Estimated by a model fitted to DFT

Within ML-estimated r²SCAN+rVV10, InSe(0001) [P63/mmc] on top of MnTe(0001) [P63/mmc] is found to have a W_sep of 0.3 J m-2.

Within ML-estimated r²SCAN+rVV10, Pd3Te2(110) [Cmcm] on top of W(110) [Im-3m] is found to have a W_sep of 3.8 J m-2.

Within ML-estimated r²SCAN+rVV10, Zr2Ni(211) [I4/mcm] on top of MgSe(100) [Fm-3m] (remark: this method failed a lab check: work of separation) is found to have a W_sep of 1.6 J m-2.

P4/nmm Ba2OTe(001) on Fm-3m SrF2(111) was studied in ML-estimated r²SCAN+rVV10, where its W_sep equals 0.3 J m-2.

Co(0001) [P63/mmc] on top of CaCN2(01-12) [R-3m] was studied in ML-estimated r²SCAN+rVV10 (remark: this method failed a lab check: work of separation), where its W_sep equals 0.7 J m-2.

YCu5(0001) [P6/mmm] on top of AcH2(110) [Fm-3m] was studied in ML-estimated r²SCAN+rVV10, where its W_sep equals 1.6 J m-2.

Within ML-estimated r²SCAN+rVV10, P63/mmc NbSe2(0001) on Fddd RuAl2(001) (remark: this method failed a lab check: work of separation) is found to have a W_sep of 1.3 J m-2.

Within ML-estimated r²SCAN+rVV10, Im-3m Nb(110) on Pm-3m LaSn3(111) is found to have a W_sep of 2.7 J m-2.

Au(110) [Fm-3m] on top of FeNi3(110) [Pm-3m] was studied in ML-estimated r²SCAN+rVV10, where its W_sep equals 3.2 J m-2.

ZrMo2(111) [Fd-3m] on top of Ta(110) [Im-3m] was studied in ML-estimated r²SCAN+rVV10, where its W_sep equals 5.7 J m-2.

Within ML-estimated r²SCAN+rVV10, Ca2Ta2O7(110) [Fd-3m] on top of TiO2(101) [I41/amd] is found to have a W_sep of 1.2 J m-2.

Pmna PdP2O6(210) on Fm-3m SrCl2(111) was studied in ML-estimated r²SCAN+rVV10, where its W_sep equals 1 J m-2.

CdP2(010) [Pna21] on top of SiO2(110) [I-42d] was studied in ML-estimated r²SCAN+rVV10, where its W_sep equals 1.2 J m-2.

Within ML-estimated r²SCAN+rVV10, TaSb2(20-1) [C2/m] on top of Pb(111) [Fm-3m] is found to have a W_sep of 1 J m-2.

Ir(111) on C(001) (diamond structure) was studied in ML-estimated r²SCAN+rVV10 (remark: this method failed its lab check), where its W_sep equals 3.7 J m-2.

TiTc(111) [Pm-3m] on top of MoO2(101) [P42/mnm] was studied in ML-estimated r²SCAN+rVV10, where its W_sep equals 4.1 J m-2.